# Estimates from a network trained on simulations for materials that may not exist (not simulated directly)

At the ML-r²SCAN level, a neutral zinc vacancy (V$_{\mathrm{Zn}}$) in Ti$_{18}$Zn$_{17}$In$_4$Ga$_{12}$ [#65] (zinc chemical potential at its upper limit) shows a defect formation enthalpy ΔH$_f$ of 0.85 eV. According to ML-r²SCAN+rVV10, a neutral tellurium vacancy (V$_{\mathrm{Te}}$) in Ba$_5$Bi$_2$Te$_2$S$_6$ [#164] (tellurium chemical potential at its upper limit) has a defect formation enthalpy ΔH$_f$ of 2.26 eV. According to ML-r²SCAN, a neutral carbon vacancy (V$_{\mathrm{C}}$) in HfCo$_2$C$_3$ [#47] (carbon chemical potential at its upper limit) has a defect formation enthalpy ΔH$_f$ of 0.28 eV. At the ML-r²SCAN level, a neutral rhodium vacancy (V$_{\mathrm{Rh}}$) in Ti$_2$MnGe$_4$TeRh$_{10}$ [#8] (rhodium chemical potential at its upper limit) shows a defect formation enthalpy ΔH$_f$ of 0.56 eV. At the ML-r²SCAN level, a neutral molybdenum vacancy (V$_{\mathrm{Mo}}$) in copper(II) molybdate (CuMoO$_4$) [#13] (molybdenum chemical potential at its upper limit) shows a defect formation enthalpy ΔH$_f$ of 11.82 eV. At the ML-r²SCAN+rVV10 level, a neutral Te vacancy in NaYTe2 [P1] (Te-rich) shows a defect formation enthalpy ΔH$_f$ of 4.14 eV. At the ML-r²SCAN level, a neutral O vacancy in W7SeO24 [P1] (O-rich) shows a defect formation enthalpy ΔH$_f$ of 1.11 eV. According to ML-r²SCAN+rVV10, a neutral Bi vacancy in LiBiSe2 [Pnma] (Bi-rich) has a defect formation enthalpy ΔH$_f$ of 2.94 eV. At the ML-r²SCAN level, a neutral yttrium vacancy (V$_{\mathrm{Y}}$) in Y$_3$AlSi$_5$ [#189] (yttrium chemical potential at its upper limit) shows a defect formation enthalpy ΔH$_f$ of 3.05 eV. At the ML-r²SCAN level, a neutral O vacancy in NaZnVO4 [I-4] (O-rich) shows a defect formation enthalpy ΔH$_f$ of 4.84 eV. At the ML-r²SCAN+rVV10 level, a neutral tellurium vacancy (V$_{\mathrm{Te}}$) in Cs$_5$LaBi$_4$Te$_{10}$ [#12] (tellurium chemical potential at its upper limit) shows a defect formation enthalpy ΔH$_f$ of 2.35 eV. At the ML-r²SCAN+rVV10 level, a neutral H vacancy in AuVF6·4H2O [P21/c] (H-rich) shows a defect formation enthalpy ΔH$_f$ of 1.90 eV. At the ML-r²SCAN level, a neutral sulfur vacancy (Vac$_{\mathrm{S}}$) in V$_{21}$S$_8$ [#87] (sulfur chemical potential at its upper limit) shows a defect formation enthalpy ΔH$_f$ of 3.82 eV. According to ML-r²SCAN, a neutral strontium vacancy (V$_{\mathrm{Sr}}$) in Sr$_3$TaSb$_3$O [#62] (strontium chemical potential at its upper limit) has a defect formation enthalpy ΔH$_f$ of 4.75 eV. According to ML-r²SCAN+rVV10, a neutral Se vacancy in CaY4Cd3Se2S8 [P-1] (Se-rich) has a defect formation enthalpy ΔH$_f$ of 3.57 eV. At the ML-r²SCAN level, a neutral hafnium vacancy (V$_{\mathrm{Hf}}$) in HfW$_4$C$_5$ [#194] (hafnium chemical potential at its upper limit) shows a defect formation enthalpy ΔH$_f$ of 5.20 eV. At the ML-r²SCAN+rVV10 level, a neutral S vacancy in Ce2US3 [P-3m1] (S-rich) shows a defect formation enthalpy ΔH$_f$ of 5.18 eV. At the ML-r²SCAN level, a neutral iridium vacancy (V$_{\mathrm{Ir}}$) in Zr$_2$Ir$_9$Zn [#123] (iridium chemical potential at its upper limit) shows a defect formation enthalpy ΔH$_f$ of 1.52 eV. According to ML-r²SCAN, a neutral titanium vacancy (V$_{\mathrm{Ti}}$) in Hf$_2$Ti$_3$Mn$_5$Si$_{10}$ [#74] (titanium chemical potential at its upper limit) has a defect formation enthalpy ΔH$_f$ of 3.21 eV. At the ML-r²SCAN level, a neutral copper vacancy (V$_{\mathrm{Cu}}$) in Cu$_2$K$_2$TeCo$_3$ [#5] (copper chemical potential at its upper limit) shows a defect formation enthalpy ΔH$_f$ of 0.40 eV. At the ML-r²SCAN+rVV10 level, a neutral antimony vacancy (V$_{\mathrm{Sb}}$) in NaSrSb [#62] (antimony chemical potential at its upper limit) shows a defect formation enthalpy ΔH$_f$ of 4.08 eV. According to ML-r²SCAN, a neutral Mg vacancy in Hf4Mg2Ti6GaN [P3m1] (Mg-rich) has a defect formation enthalpy ΔH$_f$ of 1.70 eV. At the ML-r²SCAN level, a neutral sulfur vacancy (V$_{\mathrm{S}}$) in Cu$_2$BeSiS$_4$ [#121] (sulfur chemical potential at its upper limit) shows a defect formation enthalpy ΔH$_f$ of 2.96 eV. According to ML-r²SCAN+rVV10, a neutral selenium vacancy (V$_{\mathrm{Se}}$) in SrCa$_2$PbSe$_4$ [#14] (selenium chemical potential at its upper limit) has a defect formation enthalpy ΔH$_f$ of 4.19 eV.